Approximate values from a learned model for real and hypothetical materials.

With ML-HSE06+SOC, we obtain for an Al0.0625Ga0.9375As0.1875Sb0.8125/AlSb heterostructure on a (001) GaSb substrate (remark: this method failed a lab check) a band offset CBM(AlSb) − CBM(Al0.0625Ga0.9375As0.1875Sb0.8125) of 0.62 eV.
Calculations on a film of trigonal Ta2N(0001) on cubic ZnTe(111)B with ML-r2SCAN+rVV10 (remark: this method failed a lab check) yield an ideal work of separation (W_sep) of 2.61 J m-2.
With ML-r2SCAN+rVV10 with HSE06 band edges, we obtain for Fm-3m Ir2P(110) on Pbcn AlTaO4(010) (remark: this method failed a lab check) a barrier height ΦBn of 1.72 eV.
Calculations on Na4GeSe4S6 [P-42_1c] with an ML model of a calculation of effective masses (r2SCAN on HSE06's structure, without spin-orbit coupling) yield an average hole effective mass of 3.03 m_e.
Calculations on amorphous As65Al35 oxynitride with 16% N with ML-r²SCAN (remark: a learned potential made the glass) yield an estimated bandgap with tail states of 2.91 eV.
Calculations on lead fluorobromide [Pnma] with ML-r2SCAN and r2SCAN+rVV10 yield an εs of 49.6.
With ML-r²SCAN, we obtain for Ti5C [Cmmm] a ΔEf of -0.26 eV per atom.
With ML-r²SCAN, we obtain for NaLiP2O6 [C2/c] an electron band mass of 0.55 m_e.